Estimated by a model fitted to DFT

| Compound | Symmetry | System | Theory | Remark | Result |
|---|---|---|---|---|---|
| alpha-Al2O3 | - | substitutional Cd on the Al sublattice paired with Sn substituting for Al | ML-HSE06 | - | E_B (neutral) 5.52 eV |
| ZrSiO4 | I41/amd | Zn substituting for Si paired with Y substituting for Zr at nearest-neighbour distance | ML-HSE06 | shallow levels aren't counted | location of ε(-2/-3) above the valence band edge 2.13 eV |
| crystalline InGaZnO4, with Ga and Zn ordered in rows | - | Si_Zn-Ta_In complex | estimated HSE06 | - | binding energy (positive if they attract) (Fermi level at mid-gap) -0.92 eV |
| hafnon (HfSiO4) | - | Na interstitial paired with B at a site normally held by Si at nearest-neighbour distance | surrogate HSE06 | - | complex binding energy with E_F at the valence band's top 0.08 eV |
| zinc-blende GaSb | - | Mn atom at an interstitial site, q = +1 | estimated r2SCAN | - | migration enthalpy 0.6 eV |
| diamond cubic Si | Fd-3m | complex of a single Ag atom replacing Si and one Zn atom in place of a host Si atom at nearest-neighbour separation | ML-HSE06 | - | E_B (neutral) 1.8 eV |
| HfO2 | Pca21 | Ti on Hf's site next to interstitial Ni | ML-HSE06 | - | reaction energy gain for Ti_Hf(-2) + Ni_i(0) → Ti_Hf–Ni_i(-2) 0.7 eV |
| rhombohedral LiTaO3 | - | Hf_i(+2) | ML-r2SCAN | - | migration barrier 2.26 eV |
| anatase TiO2 | I41/amd | C_O-V_Ti complex | surrogate HSE06 | - | binding energy (positive if they attract) (C_O(+6) + v_Ti(-2) → C_O–v_Ti(+4)) 4.48 eV |
| low quartz (SiO2) | - | nearest-neighbor pair of a sodium atom at an interstitial site and interstitial nitrogen | ML-HSE06 | shallow levels aren't counted | +2/+1 thermodynamic level below the CBM 6.71 eV |
| 3C-SiC | F-43m | Al on Si's site next to Sb on C's site | estimated HSE06 | - | binding energy associated with Al_Si(-1) + Sb_C(+1) → Al_Si–Sb_C(0) 0.61 eV |
| monoclinic Ga2O3 | - | Hf occupying one Ga site adjacent to one C atom in an interstitial position | ML-estimated HSE06 | - | binding energy in the neutral charge state 0.21 eV |
| Cu2O | Pn-3m | Ge migration by the interstitial mechanism, cuprite, charge +2 | ML-r2SCAN | - | activation energy for migration 0.56 eV |
| wurtzite GaN | P63mc | nearest-neighbor pair of an extra, interstitial nitrogen atom and a Ga_i interstitial | ML-estimated HSE06 | shallow levels aren't counted | thermodynamic +2/0 level above the valence band 2.44 eV |
| zinc-blende CdTe | - | +2 state of Mn atom at an interstitial site | estimated HSE06 | - | migration barrier 0.59 eV |
| zinc-blende ZnTe | - | Be-on-Zn substitution and a single Cu interstitial side by side | ML-predicted HSE06 | shallow levels aren't counted | E(+1/-1) − E_VBM 1.92 eV |
| rutile GeO2 | P42/mnm | K on Ge's site next to interstitial N | ML-HSE06 | - | binding energy (positive if they attract) (K_Ge(0) + N_i(+2) → K_Ge–N_i(+2)) 2.24 eV |
| beta-Si3N4 | P63/m | nearest-neighbor pair of a Li interstitial and Ge at a Si site | surrogate HSE06 | shallow levels aren't counted | position of the +1/-1 level above the VBM 3.79 eV |
| hexagonal La2O3 | P-3m1 | first-neighbour pair formed by C occupying one La site and the Sb-on-La substitution | surrogate HSE06 | - | binding energy of the complex formed via C_La(-3) + Sb_La(-2) → C_La–Sb_La(-5) 0.98 eV |
| C-type Y2O3 | - | Zn on Y's site next to Zr on Y's site | ML-HSE06 | - | neutral-state association energy 4.55 eV |
| TiN | - | Zn_N with a neighbouring V_N, rock-salt | ML-r2SCAN | - | long-range migration barrier 3.5 eV |
| 2H-WS2 | - | As on W's site next to interstitial Cr | ML-predicted HSE06 | shallow levels aren't counted | +1/0 ionization level above the VBM 1.2 eV |
| rhombohedral LaAlO3 | - | Ta_int in charge state +5 | surrogate r2SCAN | - | migration barrier 3.6 eV |
| bulk 2H-WSe2 | - | nearest-neighbor pair of interstitial lithium and interstitial fluorine | estimated HSE06 | - | Fermi-level-dependent binding energy at the valence band's top 0.56 eV |